Estimated by a model fitted to DFT

{"compound": "germanium", "system": "nearest-neighbor pair of a N_i interstitial and substitutional Si on the Ge sublattice", "method": "estimated HSE06", "remark": "shallow levels aren't counted", "0/-1 level relative to the VBM [eV]": 0.49}
{"compound": "α-quartz SiO2", "system": "P_O substitutional defect with Na at a site normally held by Si as its nearest neighbour", "method": "surrogate HSE06", "remark": "shallow levels aren't counted", "transition level above valence band (0/-1) [eV]": 3.63}